- CuCdF$_{4}$ (P2$_{1}$/c): ML-HSE06 high-frequency dielectric constant 2.41
- MgNiSi$_{2}$O$_{6}$ (C2/c): ML-r2SCAN+U and HSE06 high-frequency dielectric constant 2.94